At the ML-HSE06 + spin-orbit coupling level, In0.875Ga0.125As/AlSb on InP(001) (remark: this method failed a lab check) shows an Ev(In0.875Ga0.125As) - Ev(AlSb) of -0.35 eV.
According to ML-HSE06 + spin-orbit coupling, the Zn0.6875Cd0.3125Se/Al0.875Ga0.125As interface on a (001) GaAs substrate (remark: this method failed a lab check) has an Ev(Zn0.6875Cd0.3125Se) - Ev(Al0.875Ga0.125As) of -0.40 eV.
According to ML-HSE06 + spin-orbit coupling, In0.75Al0.25As/In0.5625Al0.4375As0.5Sb0.5 on InP(001) (remark: this method failed a lab check) has an Ev(In0.75Al0.25As) - Ev(In0.5625Al0.4375As0.5Sb0.5) of -0.47 eV.
At the ML-HSE06 + spin-orbit coupling level, the AlAs0.75P0.25/In0.5Al0.5P interface on a (001) MgS0.75Te0.25 substrate (remark: this method failed a lab check) shows an Ev(AlAs0.75P0.25) - Ev(In0.5Al0.5P) of 0.15 eV.
At the ML-HSE06 + spin-orbit coupling level, the In0.625Ga0.375As0.375P0.625/GaP interface on a (001) InP substrate (remark: this method failed a lab check) shows an Ev(In0.625Ga0.375As0.375P0.625) - Ev(GaP) of -0.15 eV.
According to ML-HSE06 + spin-orbit coupling, the In0.0625Al0.9375As/In0.5625Al0.4375P interface on a (001) AlP substrate (remark: this method failed a lab check) has an Ev(In0.0625Al0.9375As) - Ev(In0.5625Al0.4375P) of 0.24 eV.
At the ML-HSE06 + spin-orbit coupling level, the GaAs/GaAs0.625P0.375 interface on a (001) GaAs0.25P0.75 substrate (remark: this method failed a lab check) shows an Ev(GaAs) - Ev(GaAs0.625P0.375) of 0.24 eV.
According to ML-HSE06 + spin-orbit coupling, In0.125Ga0.875As/Al0.1875Ga0.8125As0.0625Sb0.9375 on InP(001) (remark: this method failed a lab check) has an Ev(In0.125Ga0.875As) - Ev(Al0.1875Ga0.8125As0.0625Sb0.9375) of -0.58 eV.
At the ML-HSE06 + spin-orbit coupling level, the Mg0.375Cd0.1875Zn0.4375O/In0.0625Al0.9375N interface on a (0001) ZnO substrate (remark: this method failed a lab check) shows an Ev(Mg0.375Cd0.1875Zn0.4375O) - Ev(In0.0625Al0.9375N) of 0.23 eV.
According to ML-HSE06 + spin-orbit coupling, GaAs0.5Sb0.5/Hg0.0625Mg0.9375S0.6875Te0.3125 on InP(110) (remark: this method failed a lab check) has an Ev(GaAs0.5Sb0.5) - Ev(Hg0.0625Mg0.9375S0.6875Te0.3125) of 1.51 eV.
At the ML-HSE06 + spin-orbit coupling level, the GaAs0.625Sb0.375/In0.25Al0.6875Ga0.0625As interface on a (001) GaAs0.875Sb0.125 substrate (remark: this method failed a lab check) shows an Ev(GaAs0.625Sb0.375) - Ev(In0.25Al0.6875Ga0.0625As) of 0.82 eV.
According to ML-HSE06 + spin-orbit coupling, the InAs0.25P0.75/In0.5625Al0.125Ga0.3125As0.25Sb0.75 interface on a (001) GaSb substrate (remark: this method failed a lab check) has an Ev(InAs0.25P0.75) - Ev(In0.5625Al0.125Ga0.3125As0.25Sb0.75) of -0.70 eV.
According to ML-HSE06 + spin-orbit coupling, the InAs/In0.6875Ga0.3125As0.6875P0.3125 interface on a (001) In0.5Al0.5As substrate (remark: this method failed a lab check) has an Ev(InAs) - Ev(In0.6875Ga0.3125As0.6875P0.3125) of 0.25 eV.
At the ML-HSE06 + spin-orbit coupling level, the Zn0.5625Mg0.4375S/Zn0.3125Cd0.6875S interface on a (001) Zn0.5625Mg0.4375S substrate (remark: this method failed a lab check) shows an Ev(Zn0.5625Mg0.4375S) - Ev(Zn0.3125Cd0.6875S) of -0.48 eV.
According to ML-HSE06 + spin-orbit coupling, In0.1875Ga0.8125As0.25Sb0.75/AlAs0.1875Sb0.8125 on In0.75Al0.25As(001) (remark: this method failed a lab check) has an Ev(In0.1875Ga0.8125As0.25Sb0.75) - Ev(AlAs0.1875Sb0.8125) of 0.46 eV.
According to ML-HSE06 + spin-orbit coupling, the MgS0.4375Se0.5625/In0.6875Al0.3125As0.875Sb0.125 interface on a (001) In0.625Al0.375As substrate (remark: this method failed a lab check) has an Ev(MgS0.4375Se0.5625) - Ev(In0.6875Al0.3125As0.875Sb0.125) of -2.01 eV.
According to ML-HSE06 + spin-orbit coupling, the InAs0.75P0.25/In0.6875Ga0.3125P interface on a (001) GaAs substrate (remark: this method failed a lab check) has an Ev(InAs0.75P0.25) - Ev(In0.6875Ga0.3125P) of 0.61 eV.
At the ML-HSE06 + spin-orbit coupling level, the In0.25Ga0.75As0.125Sb0.875/Al0.375Ga0.625As0.125Sb0.875 interface on a (001) GaSb substrate (remark: this method failed a lab check) shows an Ev(In0.25Ga0.75As0.125Sb0.875) - Ev(Al0.375Ga0.625As0.125Sb0.875) of 0.20 eV.
At the ML-HSE06 + spin-orbit coupling level, the GaAs0.4375P0.5625/In0.125Ga0.875As0.6875Sb0.3125 interface on a (001) In0.125Al0.875As substrate (remark: this method failed a lab check) shows an Ev(GaAs0.4375P0.5625) - Ev(In0.125Ga0.875As0.6875Sb0.3125) of -0.54 eV.
According to ML-HSE06 + spin-orbit coupling, the Si0.75Ge0.25/Si0.5Ge0.5 interface on a (110) Ge substrate (remark: this method failed a lab check) has an Ev(Si0.75Ge0.25) - Ev(Si0.5Ge0.5) of -0.12 eV.
At the ML-HSE06 + spin-orbit coupling level, the In0.625Ga0.375As/In0.8125Ga0.1875P interface on a (001) In0.5Al0.5P substrate (remark: this method failed a lab check) shows an Ev(In0.625Ga0.375As) - Ev(In0.8125Ga0.1875P) of 0.59 eV.
At the ML-HSE06 + spin-orbit coupling level, the MgS/AlAs0.125Sb0.875 interface on a (001) InP substrate (remark: this method failed a lab check) shows an Ev(MgS) - Ev(AlAs0.125Sb0.875) of -2.49 eV.
At the ML-HSE06 + spin-orbit coupling level, In0.0625Al0.375Ga0.5625As/In0.5Al0.5As on GaAs(110) (remark: this method failed a lab check) shows an Ev(In0.0625Al0.375Ga0.5625As) - Ev(In0.5Al0.5As) of -0.11 eV.
At the ML-HSE06 + spin-orbit coupling level, the Al0.5Ga0.5As/In0.25Ga0.75P interface on a (001) GaAs substrate (remark: this method failed a lab check) shows an Ev(Al0.5Ga0.5As) - Ev(In0.25Ga0.75P) of 0.10 eV.
At the ML-HSE06 + spin-orbit coupling level, the Zn0.1875Cd0.8125Te/Cd0.125Mg0.875Te interface on a (001) MgTe substrate (remark: this method failed a lab check) shows an Ev(Zn0.1875Cd0.8125Te) - Ev(Cd0.125Mg0.875Te) of 0.63 eV.
According to ML-HSE06 + spin-orbit coupling, the In0.125Ga0.875As0.8125P0.1875/Si0.03125Ge0.84375Sn0.125 interface on a (001) In0.125Al0.875As substrate (remark: this method failed a lab check) has an Ev(In0.125Ga0.875As0.8125P0.1875) - Ev(Si0.03125Ge0.84375Sn0.125) of -0.76 eV.
At the ML-HSE06 + spin-orbit coupling level, the In0.75Ga0.25As/In0.3125Al0.6875As0.5P0.5 interface on a (110) In0.0125Al0.9875As substrate (remark: this method failed a lab check) shows an Ev(In0.75Ga0.25As) - Ev(In0.3125Al0.6875As0.5P0.5) of 0.85 eV.
According to ML-HSE06 + spin-orbit coupling, In0.8125Ga0.1875As/In0.6875Al0.3125As0.0625P0.9375 on AlAs0.375Sb0.625(001) (remark: this method failed a lab check) has an Ev(In0.8125Ga0.1875As) - Ev(In0.6875Al0.3125As0.0625P0.9375) of 0.38 eV.
At the ML-HSE06 + spin-orbit coupling level, In0.25Ga0.75As0.3125Sb0.6875/In0.75Ga0.25As0.3125P0.6875 on GaSb(001) (remark: this method failed a lab check) shows an Ev(In0.25Ga0.75As0.3125Sb0.6875) - Ev(In0.75Ga0.25As0.3125P0.6875) of 0.50 eV.
According to ML-HSE06 + spin-orbit coupling, the In0.1875Al0.3125Ga0.5Sb/In0.25Al0.75As interface on a (001) InAs substrate (remark: this method failed a lab check) has an Ev(In0.1875Al0.3125Ga0.5Sb) - Ev(In0.25Al0.75As) of 0.74 eV.
At the ML-HSE06 + spin-orbit coupling level, the In0.1875Al0.625Ga0.1875As/In0.25Al0.1875Ga0.5625As interface on a (001) In0.25Al0.75As substrate (remark: this method failed a lab check) shows an Ev(In0.1875Al0.625Ga0.1875As) - Ev(In0.25Al0.1875Ga0.5625As) of -0.25 eV.
According to ML-HSE06 + spin-orbit coupling, the Al0.6875Ga0.3125As0.375P0.625/Al0.125Ga0.875As0.75Sb0.25 interface on a (001) GaSb substrate (remark: this method failed a lab check) has an Ev(Al0.6875Ga0.3125As0.375P0.625) - Ev(Al0.125Ga0.875As0.75Sb0.25) of -0.49 eV.